Estimated by a model fitted to DFT

ML-estimated r²SCAN+rVV10 run on α-Ta (111)/hexagonal Tm (0001) finished: work of separation = 3.43 J/m²
ML-estimated r²SCAN+rVV10 run on AgMg (110) coating on rhombohedral trifluoride-type AlF₃ (112̄0) (remark: this method failed a lab check: a work of adhesion's change between two substrates) finished: work of separation = 0.46 J/m²
ML-estimated r²SCAN+rVV10 run on cubic YH₂ (111)/hexagonal Ba₄Ta₂O₉ (0001) (remark: this method failed a lab check: work of separation) finished: work of separation = 0.28 J/m²
ML-estimated r²SCAN+rVV10 run on cubic PbTe (100)/trigonal SrMg₂As₂ (0001) finished: work of separation = 0.54 J/m²
ML-estimated r²SCAN+rVV10 run on P-3m1 Sc2C(0001) on I-42m Cu2HgGeS4(103) (remark: this method failed a lab check: work of separation) finished: work of separation = 3.21 J/m²
ML-estimated r²SCAN+rVV10 run on C-type Ho₂O₃ (100)/cubic Rb₂SnCl₆ (100) finished: work of separation = 0.55 J/m²
ML-estimated r²SCAN+rVV10 run on Fm-3m ScSe(100) on I4/mmm NbGa3(112) finished: work of separation = 1.48 J/m²
ML-estimated r²SCAN+rVV10 run on cubic TiRu (100)/CrB-type NiB (110) finished: work of separation = 5.25 J/m²
ML-estimated r²SCAN+rVV10 run on 4H SiC (112̄0)/orthorhombic GeAsSe (001) finished: work of separation = 1.05 J/m²
ML-estimated r²SCAN+rVV10 run on α-AlAsO₄ (0001)/cubic K₂SiF₆ (111) finished: work of separation = 0.6 J/m²
ML-estimated r²SCAN+rVV10 run on P4/mbm Hf3Si2(110) on Pm-3m ScAl3(110) finished: work of separation = 3.43 J/m²
ML-estimated r²SCAN+rVV10 run on α-Ga (001)/orthorhombic TiP₂S₆ (100) (remark: this method failed a lab check: work of separation) finished: work of separation = 0.4 J/m²